Estimated by a model fitted to DFT

Task: estimate the estimated r2SCAN+rVV10 result for R-3m AgScO2(11-20) on P42/mnm ZnF2(101).
Answer: separation work 1.22 J/m2

Q: What does estimated r2SCAN+rVV10 give for FeNi (100) on LiPd (0001)?
A: The separation work is 3.73 J/m2.

Task: estimate the estimated r2SCAN+rVV10 result for Pm-3m TmAu(111) on Pnma ZrPtGe(001).
Answer: separation work 3.05 J/m2

Task: estimate the estimated r2SCAN+rVV10 result for Pd (111) bonded to PtSi (011) (remark: this method has passed no lab check, and failed one on pairs that react).
Answer: ideal work of separation (W_sep) 3.69 J/m2

Task: estimate the estimated r2SCAN+rVV10 result for PdHg (110) on Ni2Si (101).
Answer: separation work 2.87 J/m2

Task: estimate the estimated r2SCAN+rVV10 result for V (110) on ScSi (001).
Answer: separation work 3.45 J/m2

Q: What does estimated r2SCAN+rVV10 give for NbIr (101) on Ag3Sn (021)?
A: The separation work is 2.87 J/m2.

Task: estimate the estimated r2SCAN+rVV10 result for Fm-3m LaSb(100) on I4/mcm Cr5B3(112).
Answer: separation work 2.45 J/m2

Q: What does estimated r2SCAN+rVV10 give for Ti2Se (100) on CaIn2P2 (0001) (remark: this method failed a lab check: work of separation)?
A: The separation work is 2.02 J/m2.

Q: What does estimated r2SCAN+rVV10 give for Re (0001) bonded to NaTaO3 (001) (remark: this method failed a lab check: a work of adhesion's change between two substrates)?
A: The ideal work of separation (W_sep) is 1.19 J/m2.

Q: What does estimated r2SCAN+rVV10 give for Im-3m Ta(111) on P4mm BaTiO3(110) (remark: this method failed a lab check: work of separation)?
A: The separation work is 2.32 J/m2.

Q: What does estimated r2SCAN+rVV10 give for Ti5Te4 (100) on Au (111)?
A: The separation work is 0.88 J/m2.

Task: estimate the estimated r2SCAN+rVV10 result for ZrSiSe (001) on ZrSe3 (001) (remark: this method failed a lab check: work of separation).
Answer: separation work 0.32 J/m2

Q: What does estimated r2SCAN+rVV10 give for TaMoN (001) on Ta2Ni (211)?
A: The separation work is 3.03 J/m2.

Q: What does estimated r2SCAN+rVV10 give for NiSb (0001) on LaTe (100)?
A: The separation work is 2.13 J/m2.

Task: estimate the estimated r2SCAN+rVV10 result for HfTe2 (0001) on BaMg2P2 (0001) (remark: this method failed a lab check: work of separation).
Answer: separation work 0.47 J/m2